ML-r2SCAN+rVV10 predicts that NaTlCdSe<sub>3</sub> in Cm has an electron effective mass of 0.145 m_0.

ML-r²SCAN predicts that CuFeCoSi in F-43m has a mean linear CTE at 300 K of 12.7 10⁻⁶/K.

ML-r2SCAN+rVV10 predicts that P42/mnm Ti2N(210) on Fm-3m GeTe(100) (remark: this method failed a lab check) has a work of separation (WoS) of 2.60 J/m^2.

ML-r2SCAN+rVV10 predicts that I4/m Ti5Se4(110) on F-43m ScPdSb(110) (remark: this method failed a lab check) has a work of separation (WoS) of 1.07 J/m^2.